Surrogate-model predictions for real and hypothetical materials (not simulated directly).

Calculations on FeLi3O6Sc2 (C2/m, no. 12) with ML-r2SCAN+U yield a Young's modulus of elasticity of 182 GPa. Calculations on B6MoScV (P-6m2, no. 187) with ML-r²SCAN yield a Young's modulus of elasticity of 552 GPa. With ML-r2SCAN+rVV10, we obtain for Li2N7Ru (P2_1, no. 4) a Young's modulus of elasticity of 39.1 GPa. Calculations on AlCa3Pt3 (Cmcm, no. 63) with ML-r²SCAN yield a Young's modulus of elasticity of 89 GPa.